ML-r2SCAN+U gives the (310) surface of AgNi(TiO3)2 (C2/c) a predicted gap at face of 0.45 eV.
ML-r2SCAN+rVV10 gives MnSiAg2TeSe3(010) (No. 2) a predicted gap at face of 1.11 eV.
ML-r2SCAN+U predicts that the (100) surface of Ca2PtAl2Ru3O12(OH) (No. 11) has a predicted gap at face of 0.31 eV.
ML-r2SCAN meta-GGA predicts that Fr2TlF3(130) (No. 63) has a predicted gap at face of 3.01 eV.
ML-r2SCAN meta-GGA gives Ba2HfTiO6(210) (No. 225) a predicted gap at face of 2.65 eV.
ML-r2SCAN+rVV10 gives the (201) surface of RbS3 (P-421m) a predicted gap at face of 1.75 eV.
ML-r2SCAN meta-GGA predicts that the (110) surface of Y2Ta3GaO12 (C2221) has a predicted gap at face of 3.80 eV.
ML-r2SCAN meta-GGA gives Pb2Si4O9F2(010) (No. 12) a predicted gap at face of 4.26 eV.
ML-r2SCAN meta-GGA gives TlSbO2(010) (No. 57) a predicted gap at face of 2.19 eV.
ML-r2SCAN meta-GGA gives the (010) surface of Lu8Y7GaO16(O2)8 (Cm) a predicted gap at face of 2.71 eV.
ML-r2SCAN meta-GGA predicts that Rb2ZrF6(01-11) (No. 164) has a predicted gap at face of 7.29 eV.
ML-r2SCAN+rVV10 gives the (110) surface of MgCdSe2 (I-42d) a predicted gap at face of 2.14 eV.
ML-r2SCAN meta-GGA predicts that the (310) surface of RbZn2(HPSe4)(PSe4) (No. 71) has a predicted gap at face of 1.47 eV.
ML-r2SCAN meta-GGA predicts that the (103) surface of ZnFeHfO4 (Imma) has a predicted gap at face of 1.45 eV.
ML-r2SCAN meta-GGA predicts that BaZnO2(101) (No. 62) has a predicted gap at face of 2.58 eV.
ML-r2SCAN+rVV10 gives the (112) surface of Sb2Mo6O21 (P-1) a predicted gap at face of 1.96 eV.
ML-r2SCAN meta-GGA gives Sr2CePtO6(111) (No. 225) a predicted gap at face of 0.56 eV.
ML-r2SCAN meta-GGA gives BeS(11-20) (No. 186) a predicted gap at face of 3.76 eV.
ML-r2SCAN+rVV10 predicts that KNdTe2(10-11) (No. 166) (remark: 4f levels left out) has a predicted gap at face of 1.51 eV.
ML-r2SCAN+rVV10 gives the (211) surface of Sr2HfSe4 (Pbam) a predicted gap at face of 1.26 eV.
ML-r2SCAN meta-GGA predicts that LaDyF6(210) (No. 225) (remark: 4f levels left out) has a predicted gap at face of 5.93 eV.
ML-r2SCAN+U predicts that the (10-1) surface of SrAs2(Si2O7)2 (P-1) has a predicted gap at face of 3.31 eV.
ML-r2SCAN+U predicts that KMnP2O7(100) (No. 14) has a predicted gap at face of 1.04 eV.
ML-r2SCAN meta-GGA predicts that the (111) surface of AgNpO2(SeO3) (P21/c) has a predicted gap at face of 1.39 eV.